A fitted model's guesses for materials that may not exist (not first-principles results)

When Ta17Zn5 (P2/m, No. 10) is calculated with ML-r2SCAN, the R at λ = 450 nm is 52.1 %.

When MgPd2P2 (P4/nmm) is calculated with ML-r2SCAN, the R at λ = 450 nm is 38.6 %.

When Mg2AgSn3 (Fmmm, No. 69) is calculated with ML-r2SCAN, the R at λ = 450 nm is 72.0 %.

When YAuPt3 (I4mm, No. 107) is calculated with ML-r2SCAN, the R at λ = 450 nm is 55.7 %.

We ran ML-r2SCAN on TaPt2Ag (P4/mmm, No. 123) and found that its R at λ = 450 nm is 51.6 %.

We ran ML-r2SCAN on HfTi2NbC4 (P4/mmm, No. 123) and found that its R at λ = 450 nm is 45.1 %.

We ran ML-r2SCAN on Y2Mg7TiNb (Cc, No. 9) and found that its R at λ = 450 nm is 59.4 %.

We ran ML-r2SCAN on Sc3Ni4 (R-3) and found that its R at λ = 450 nm is 48.9 %.

When FeBi4IrPt18 (Cm) is calculated with ML-r2SCAN, the R at λ = 450 nm is 61.7 %.

We ran ML-r2SCAN on GdCo3B (Pm-3m, No. 221) and found that its R at λ = 450 nm is 51.5 %.

When In2Al (C2/c, No. 15) is calculated with ML-r2SCAN, the R at λ = 450 nm is 90.1 %.

We ran ML-r2SCAN+rVV10 on ThAg3F2Cl6 (C2/m, No. 12) and found that its R at λ = 450 nm is 8.7 %.

We ran ML-r2SCAN on Ga12Fe8Mo2Ir3Ru6 (C2/m, No. 12) and found that its R at λ = 450 nm is 52.3 %.

We ran ML-r2SCAN on Ti6PdAl2 (P-62m, No. 189) and found that its R at λ = 450 nm is 51.1 %.

When PdPt2RhW2Se12 (R32, No. 155) is calculated with ML-r2SCAN+rVV10, the R at λ = 450 nm is 41.3 %.

When YZrNi2P2 (P-3m1, No. 164) is calculated with ML-r2SCAN, the R at λ = 450 nm is 38.0 %.